compound; space group; case; functional; remark; result
amorphous Sm2O3 on GaN; -; -; ML-r2SCAN with hybrid band edges; "a learned potential made the glass; this method failed a lab check; 4f levels left out"; electron barrier 1.16 eV
Na₂ZrSeS₂; #12; arsenic-for-zirconium substitution (AsZr), optimal growth conditions for forming the defect; ML-r2SCAN+rVV10 with HSE06 band edges; further charges may be stable; formation energy with Fermi level in mid gap 1.22 eV